Estimates from a network trained on simulations (not first-principles results)

Calculations on HfGaLuO5 in P2/m, monoclinic with ML-hybrid DFT (HSE06) yield a predicted band gap of 5.3 eV. With ML-hybrid DFT (HSE06), we obtain for Rb2SiBr4 in P2_1/m, monoclinic a predicted band gap of 4.1 eV. Calculations on Ni2NaK3F9 in P-3m1, trigonal with ML-hybrid DFT (HSE06) yield a predicted band gap of 0.0 eV. Calculations on HgAl2Te3S in P1 with ML-hybrid DFT (HSE06) yield a predicted band gap of 2.0 eV. Calculations on B4Ge3O12 in I-43d, cubic with ML-DD-r²SCANH with spin-orbit coupling yield a predicted band gap of 9.4 eV. With ML-HSEsol, we obtain for Hg27SeO26 in F-43m, cubic a predicted band gap of 0.1 eV. With ML-hybrid DFT (HSE06), we obtain for Pb2BrF3 in C2/m, monoclinic a predicted band gap of 4.5 eV. Calculations on Er3Rb3S4O2 in R-3m, rhombohedral with ML-hybrid DFT (HSE06) (remark: 4f levels left out) yield a predicted band gap of 3.5 eV. Calculations on KPF6 in R-3m, rhombohedral with ML-hybrid DFT (HSE06) yield a predicted band gap of 9.9 eV. Calculations on Zn16Hg8Mg7SrS32 in P-42m, tetragonal with ML-HSEsol yield a predicted band gap of 2.5 eV. Calculations on YPaN2Se in I4mm with ML-hybrid DFT (HSE06) yield a predicted band gap of 2.4 eV. Calculations on Ba9SrFe12Se3O33 in I-43m with ML-hybrid DFT (HSE06) yield a predicted band gap of 1.7 eV. With an ML model of an optimally tuned hybrid with spin-orbit coupling, we obtain for Tl3TaO4 in Pmn21 a predicted band gap of 3.6 eV. Calculations on TcCd3Tl3Cl13 in Cm, monoclinic with ML-hybrid DFT (HSE06) yield a predicted band gap of 3.0 eV. Calculations on ordered Sc0.75Ga0.25N in R3m, rhombohedral with ML-hybrid DFT (HSE06) yield a predicted band gap of 1.8 eV. With ML-hybrid DFT (HSE06), we obtain for Y15TmO24 in C2, monoclinic (remark: 4f levels left out) a predicted band gap of 5.7 eV. Calculations on C10H16FNO4 in P2_1/m, monoclinic with ML-hybrid DFT (HSE06) yield a predicted band gap of 5.7 eV. Calculations on (N2H5)2(C6O4Br2) in Cc, monoclinic with ML-hybrid DFT (HSE06) yield a predicted band gap of 4.1 eV. With ML-hybrid DFT (HSE06), we obtain for Bi18Cs18O2Mo2 in I-4 a predicted band gap of 0.7 eV. Calculations on ordered Ba0.25Sr0.375Ca0.375F2 in P2_1/m, monoclinic with ML-hybrid DFT (HSE06) yield a predicted band gap of 9.0 eV. Calculations on C5H6AgClN4O6 in P-1, triclinic with ML-hybrid DFT (HSE06) yield a predicted band gap of 4.1 eV. Calculations on Ta4MoWO16 in C2 with ML-hybrid DFT (HSE06) yield a predicted band gap of 3.6 eV. Calculations on Nd2ZrSe5 in Pnma with ML-hybrid DFT (HSE06) (remark: 4f levels left out) yield a predicted band gap of 1.4 eV. With ML-hybrid DFT (HSE06), we obtain for NiSc2Ge2 in P4/mbm, tetragonal a predicted band gap of 0.0 eV. With ML-hybrid DFT (HSE06), we obtain for Ti5KS8 in C2/m, monoclinic a predicted band gap of 0.5 eV. Calculations on Tl3ThLi4AsS8 in P-1, triclinic with ML-HSE06+D3 yield a predicted band gap of 2.3 eV. With ML-hybrid DFT (HSE06), we obtain for Sn2BeTeO4F4 in Amm2, orthorhombic a predicted band gap of 4.0 eV. Calculations on Ag2MgCu2S5 in Cm, monoclinic with ML-hybrid DFT (HSE06) yield a predicted band gap of 0.0 eV. With ML-hybrid DFT (HSE06), we obtain for Ta3BiRb2O12 in R-3m, rhombohedral a predicted band gap of 1.6 eV. With ML-hybrid DFT (HSE06), we obtain for Ru2NiZrN in P3m1, trigonal a predicted band gap of 0.0 eV. With ML-hybrid DFT (HSE06), we obtain for PtCoNaS4 in P-1, triclinic a predicted band gap of 1.9 eV. With ML-hybrid DFT (HSE06), we obtain for BaRbSbS3 in P2_1/c, monoclinic a predicted band gap of 2.9 eV.